| crystal | space group | functional | largest phonon frequency in the Brillouin zone [cm^-1] |
|---|---|---|---|
| copper(I) hexafluorophosphate | No. 148 | ML-r²SCAN | 899 |